Machine-learning estimates for real and hypothetical materials (not calculations)

1. TiPtSn (F4̄3m): ML-r2SCAN, averaged at 300 K, over all directions direction-averaged hole mass 1.28 m_e
2. SrBi₂Ta₂O₉(100) grown on SiGe(110), lattice match 2: ML-r2SCAN+rVV10 (remark: this method failed a lab check) separation work 2.26 J/m²
3. CaGdMg₂Ni₁₅Pt₁₂ (I4/mmm): ML-PBEsol + SOC room-temperature resistivity 18.0 μΩ cm
4. CuHg₂AlSe₄ (I4̄), H in an interstitial position: ML-r2SCAN+rVV10 with HSE06 band edges (remark: further charges may be stable) transition level ε(+/0) measured from the VBM 0.85 eV